Predictions of a model fitted to DFT (not simulated directly):

[ML-r2SCAN+U shifted to the HSE06 gap] BrCo8F3O16P4 (No. 1): birefringence at a wavelength of 589 nm = 0.033
[ML-r2SCAN shifted to the HSE06 gap] Cl6MgRa2 (No. 74): birefringence at a wavelength of 589 nm = 0.0122
[ML-r2SCAN shifted to the HSE06 gap] Bi4La12Li3Na21O36 (No. 3): birefringence at a wavelength of 589 nm = 0.063
[ML-r2SCAN shifted to the HSE06 gap with spin–orbit coupling] BiNaO5Se (No. 15): birefringence at a wavelength of 589 nm = 0.153
[ML-r2SCAN shifted to the HSE06 gap] Ce2GeHfO8 (No. 12): birefringence at a wavelength of 589 nm = 0.145
[ML-r2SCAN+rVV10 shifted to the HSE06 gap] Ca3GeSe4 (No. 123): birefringence at a wavelength of 589 nm = 1.18
[ML-r2SCAN shifted to the HSE06 gap] HgZnS2 (I-42d): birefringence at a wavelength of 589 nm = 0.052
[ML-r2SCAN shifted to the HSE06 gap] CeHHfN3 (No. 156): birefringence at a wavelength of 589 nm = 0.29
[ML-r2SCAN shifted to the HSE06 gap] BaC2O4 (P-1): birefringence at a wavelength of 589 nm = 0.233
[ML-r2SCAN shifted to the HSE06 gap] EuLiLuS3 (No. 63): birefringence at a wavelength of 589 nm = 0.26
[ML-r2SCAN shifted to the HSE06 gap] RbO2H2F (P-421m): birefringence at a wavelength of 589 nm = 0.080
[ML-r2SCAN shifted to the HSE06 gap] AtCa2LiO6 (No. 146): birefringence at a wavelength of 589 nm = 0.0175
[ML-r2SCAN+U+rVV10 shifted to the HSE06 gap] AgBr3Mn (No. 12): birefringence at a wavelength of 589 nm = 0.053
[ML-r2SCAN+U shifted to the HSE06 gap] B2CoO6Si (No. 148): birefringence at a wavelength of 589 nm = 0.062
[ML-r2SCAN shifted to the HSE06 gap] CdS2Zn (No. 26): birefringence at a wavelength of 589 nm = 0.031
[ML-r2SCAN+rVV10 shifted to the HSE06 gap] C6H13FO5 (P21): birefringence at a wavelength of 589 nm = 0.031
[ML-r2SCAN shifted to the HSE06 gap] CuPSe3Tl (No. 14): birefringence at a wavelength of 589 nm = 0.195
[ML-r2SCAN+rVV10 shifted to the HSE06 gap] K2PuS3 (No. 11): birefringence at a wavelength of 589 nm = 0.79
[ML-r2SCAN shifted to the HSE06 gap] Na3CsTi2Se6 (C2/m): birefringence at a wavelength of 589 nm = 0.79
[ML-r2SCAN+rVV10 shifted to the HSE06 gap] Na7Ag3Sb7Au5S18 (P3): birefringence at a wavelength of 589 nm = 0.215
[ML-r2SCAN+rVV10 shifted to the HSE06 gap] CsK2O6PrSb2 (No. 164): birefringence at a wavelength of 589 nm = 0.099
[ML-r2SCAN+U+rVV10 shifted to the HSE06 gap] Hf3Fe2SCl13 (P3m1): birefringence at a wavelength of 589 nm = 0.172
[ML-r2SCAN+rVV10 shifted to the HSE06 gap] C13H7ClF3PO2S (P-1): birefringence at a wavelength of 589 nm = 0.35
[ML-r2SCAN+rVV10 shifted to the HSE06 gap] F2H10N6O6P10 (No. 14): birefringence at a wavelength of 589 nm = 0.100
[ML-r2SCAN+rVV10 shifted to the HSE06 gap] C3H5N9O3 (No. 4): birefringence at a wavelength of 589 nm = 0.27
[ML-r2SCAN+rVV10 shifted to the HSE06 gap] Rb2AgSb (Cmcm): birefringence at a wavelength of 589 nm = 0.90
[ML-r2SCAN+U shifted to the HSE06 gap] LuMoO6Ra2 (No. 71): birefringence at a wavelength of 589 nm = 0.123
[ML-r2SCAN+rVV10 shifted to the HSE06 gap] C2H5O2N (No. 144): birefringence at a wavelength of 589 nm = 0.044
[ML-r2SCAN+U+rVV10 shifted to the HSE06 gap] Cl11SV3 (No. 4): birefringence at a wavelength of 589 nm = 0.209
[ML-r2SCAN+U] Cr2HoO5 (No. 14): birefringence at a wavelength of 589 nm = 0.54
[ML-r2SCAN+rVV10 shifted to the HSE06 gap] C6H15CdN9O3 (No. 9): birefringence at a wavelength of 589 nm = 0.133
[ML-r2SCAN shifted to the HSE06 gap] LaSnF7 (P21): birefringence at a wavelength of 589 nm = 0.0112